Pt(100) deposited on Sr2In2O5(100); ML-r²SCAN+rVV10 with HSE06 band edges (remark: this method failed a lab check); n-type barrier height 1.50 eV
La2BiO2(101) deposited on GaP(110); ML-r²SCAN+rVV10 with HSE06 band edges (remark: this method failed a lab check); n-type barrier height 1.10 eV